Formula	Space group	System	Theory	Remark	Result
TiSe2	Pbca	arsenic dopant on a selenium site	ML-HSE	further charges may be stable	transition level above valence band (+1/0) 0.09 eV
In5Ba2P5	Pnma	carbon dopant on a phosphorus site, under the most favorable growth conditions for the defect	ML-r2SCAN+rVV10 with HSE06 band edges	further charges may be stable	formation energy with Fermi level in mid gap 2.25 eV
monolayer InSe on Ag(111)	-	-	ML-r2SCAN+rVV10	-	unrelaxed work of separation 0.59 J/m²
β-Al1.25Ga0.75O3/β-Al1.5Ga0.5O3 on β-AlIn0.25Ga0.75O3(−201)	-	-	an ML model of a dielectric-dependent hybrid + SOC	this method failed a lab check	electron barrier from the first layer into the second 0.18 eV
RhSc	P4/mmm	paired Sc-on-Rh and Rh-on-Sc antisites, charge: 0	ML-r²SCAN	-	energy to exchange two nearby atoms 4.01 eV
β-Al1.25In0.5Ga0.25O3/β-Al0.5In0.25Ga1.25O3 on β-Al0.25In0.25Ga1.5O3(010)	-	-	an ML model of a dielectric-dependent hybrid + SOC	this method failed a lab check	electron barrier from the first layer into the second -0.19 eV
Pd(001) on LiCl(110) (rock salt structure)	-	-	ML-r2SCAN+rVV10 with HSE06 band edges	-	electron barrier 4.14 eV
Ga15CoMg8O32	R-3m	-	ML-r²SCAN	-	bulk modulus 191 GPa
Cs2Se2S	Pmn21	(120) surface	ML-r²SCAN	-	surface energy 0.17 J/m2
TiSi2N4	P-3m1	neutral nitrogen vacancy, N-rich chemical potentials	ML-r²SCAN	-	formation energy 3.15 eV
schafarzikite-type ZnSb2O4	-	(110) surface	ML-r²SCAN	-	ionization potential 6.46 eV
La13Si8Ni4P4O5	P63mc	-	ML-r²SCAN	-	estimated band gap 0.00 eV
amorphous Al37Ta33Sc30 oxide	-	-	ML-HSE	a learned potential made the glass	estimated gap with tail states 5.03 eV
TaRhCa2O6	C2221	rhodium-on-calcium antisite	ML-DD-RSH-CAM	further charges may be stable	transition level above valence band (+1/0) 2.02 eV
Co15Te40PdRh3	I4/mmm	-	ML-r²SCAN	-	resistivity at 300 K 68 μΩ cm
amorphous Si0.87Y0.13OxNy (N/(N+O) = 0.76)	-	-	ML-r2SCAN with HSE06's shift	a learned potential made the glass; this method failed a lab check	estimated Tauc gap 4.47 eV
Ba4Au5Ge3	Cm	-	ML-r²SCAN	-	plasma frequency 1.93 eV
Li2PbTeO6	C2	-	ML-r²SCAN	-	static dielectric constant 13.5
BaSiAs2	C2/c	(001) surface, from the bulk band edges	ML-HSE	-	ionization potential 4.39 eV
amorphous Sn0.65B0.35OxNy (N/(N+O) = 0.48)	-	-	ML-r2SCAN+rVV10	a learned potential made the glass	Young's modulus 93 GPa
CaGa4O7 (100) [C2/c] with a TiO2 (100) [P42/mnm] overlayer	-	-	ML-r2SCAN+rVV10	this method failed a lab check	work of separation 1.58 J/m²
amorphous Al0.44Si0.39Sr0.17OxNy (N/(N+O) = 0.38)	-	-	ML-r²SCAN	a learned potential made the glass	estimated gap with tail states 3.20 eV
Mo3S4 in contact with SiGe (001)	-	-	ML-r2SCAN with HSE06 band edges	this method failed a lab check	electron barrier 0.61 eV
amorphous Al2O3-HfO2-La2O3 (40.6 mol% Al2O3 and 15.6 mol% La2O3, balance HfO2)	-	-	ML-r²SCAN	a learned potential made the glass	static dielectric constant 15.0
CaZrAl2O6	R-3	-	ML-r²SCAN	-	bulk modulus 139 GPa
LaPb3 on GaAs(001)	-	-	ML-r²SCAN	-	interface energy -0.05 J/m²
Mn4SnTe8	R-3m	-	ML-HSE	-	estimated band gap 0.00 eV
Cd2OF2	C2/c	-	ML-r2SCAN+U+rVV10	-	bulk modulus 98 GPa
largely disordered AlAu on amorphous HfO2	-	-	ML-r²SCAN	a learned potential made the glass; this method failed a lab check	effective work function 3.64 eV
Rh in the Cu matrix (T = 550 K)	-	-	ML-r²SCAN	-	free energy of segregation to grain boundaries -0.13 eV
AlCu2F6	Pnnm	-	ML-r²SCAN	without LO-TO splitting	highest zone-center phonon 627 cm-1
GaGeTe (0001) [R-3m] with a ScPt3 (111) [Pm-3m] overlayer	-	-	ML-r2SCAN+rVV10	this method failed a lab check	work of separation 0.99 J/m²